Surrogate-model predictions

1. beta-SiC, Pd<sub>C</sub>–Na<sub>i</sub> center: ML-predicted HSE binding energy (positive if they attract) (Fermi level at the valence band's top) -0.52 eV
2. AlN, P<sub>Al</sub>–O<sub>i</sub> center: surrogate HSE binding energy (positive if they attract) (P_Al(+2) + O_i(-2) → P_Al–O_i(0)) 2.9 eV
3. Si, Pd<sub>Si</sub>–Si<sub>i</sub> center: surrogate HSE (remark: shallow levels aren't counted) transition level above valence band (0/-1) 0.96 eV
4. monoclinic HfO2 (P21/c), Cd on Hf's site next to Lu on Hf's site: ML-estimated HSE binding energy (positive if they attract) (Cd_Hf(0) + Lu_Hf(0) → Cd_Hf–Lu_Hf(0)) 0.84 eV
5. baddeleyite (ZrO<sub>2</sub>), In<sub>Zr</sub>–Sr<sub>Zr</sub> center: estimated HSE binding energy (positive if they attract) (In_Zr(0) + Sr_Zr(0) → In_Zr–Sr_Zr(0)) 0.85 eV